The (110) facet of Au2PtSc (No. 15) was studied in ML-r2SCAN meta-GGA, where its work function Φ equals 4.66 eV. The (001) surface of Mn13Ge2As24 (P-1) was studied in an ML model of the study of adsorption in HSE06+D4 (starting from r2SCAN's structures), where its E_ads(H) from HSE06+D4 equals -0.12 eV. Within ML-HSE06 + spin-orbit coupling, In0.6875Al0.3125P/Al0.5Ga0.5As0.6875Sb0.3125, strained to In0.375Al0.625As (001) (remark: this method failed a lab check) is found to have a valence band offset E_v(In0.6875Al0.3125P) − E_v(Al0.5Ga0.5As0.6875Sb0.3125) of -0.66 eV. a-Si25.6Sc8.4Ti2.3Ta1.9O38.9N22.9 was studied in an ML model of a learned potential, where its mass per unit volume equals 3.27 g/cm³. a V3Si (111)/KZnF3 (100) junction was studied in ML-r2SCAN+rVV10 (remark: this method failed a lab check), where its work of separation per unit area equals 2.19 J/m^2. a-Hf-Zr-O-N (cation ratio Hf:Zr = 68:32, N/(N+O) = 0.27) was studied in ML-r2SCAN with HSE06's shift (remark: a learned potential made the glass; this method failed a lab check), where its estimated E_g (Tauc) equals 3.57 eV. TaCrF6 (P21) was studied in ML-r2SCAN meta-GGA, where its E_f equals -3.13 eV/atom. Within ML-HSE06 + spin-orbit coupling, Zn0.6875Cd0.3125Se/Si0.25Ge0.6875Sn0.0625 on Zn0.75Cd0.25Se(001) (remark: this method failed a lab check) is found to have a conduction band offset E_c(Si0.25Ge0.6875Sn0.0625) − E_c(Zn0.6875Cd0.3125Se) of 0.12 eV. the Sc2S3 (001)/BaS (100) heterojunction was studied in ML-r2SCAN+rVV10 with HSE06 band edges, where its valence band offset E_v(Sc2S3) − E_v(BaS) equals 0.29 eV. a stack with a mixed oxide of barium (50%) and lithium (50%) between amorphous SiO2 and amorphous HfO2 was studied in ML-r2SCAN meta-GGA (remark: a learned potential made the glass; this method failed a lab check; the HfO2 is largely crystalline), where its ΔV_th equals -1.199 V. Within ML-DFT (PBEsol), Zn3V8MgO24 (No. 4) is found to have an E_f of -2.25 eV/atom. Within ML-r2SCAN+rVV10, In6LaLi6As5Se6 (No. 8) is found to have a B_0 of 43.4 GPa. The (01-15) surface of Sr4Te3 (R-3m) was studied in ML-r2SCAN+rVV10, where its surface energy σ equals 0.46 J/m^2. the KH (110)/InP (100) heterojunction was studied in ML-r2SCAN+rVV10 with HSE06 band edges, where its valence band offset E_v(KH) − E_v(InP) equals -1.67 eV. An iodine dopant on a tellurium site in Ga2InTe3 (No. 12) (at the allowed chemical potentials that minimize its formation energy) was studied in ML-r2SCAN+rVV10 with HSE06 band edges (remark: further charges may be stable), where its formation energy with the Fermi level at midgap equals 0.88 eV. Within ML-HSE06 + spin-orbit coupling, GaAs/In0.625Ga0.375As, strained to In0.25Ga0.75As (110) (remark: this method failed a lab check) is found to have a valence band offset E_v(GaAs) − E_v(In0.625Ga0.375As) of -0.13 eV. Within ML-r2SCAN meta-GGA, CaLaNbZnO6 (P-4m2) is found to have a CBM effective mass of 1.84 m₀. Within ML-r2SCAN with HSE06 band edges, a strontium interstitial in In2SrO4 (No. 11) (remark: further charges may be stable) is found to have a charge-state transition level (+/0) referenced to the VBM of 3.75 eV. Within ML-r2SCAN+rVV10, Tl2Rb6Cs4Fr3Br15 (No. 75) is found to have a CBM effective mass of 0.88 m₀. Within ML-r2SCAN meta-GGA, Sc3CoMg2S8 (No. 12) is found to have an E_f of -1.69 eV/atom. HfBa2Se3S (No. 71) was studied in ML-r2SCAN+rVV10, where its CBM effective mass equals 0.272 m₀. Within ML-r2SCAN meta-GGA, Y3Ru3As (Cmcm) is found to have a plasma frequency of 2.62 eV. Within ML-r2SCAN, from the Fermi surface, Ir4WV3 (No. 65) is found to have a mean plasma frequency of 5.09 eV. Within ML-r2SCAN+rVV10, amorphous Hf60Si34Al6 oxide (remark: a learned potential made the glass) is found to have an elastic modulus (E) of 112 GPa.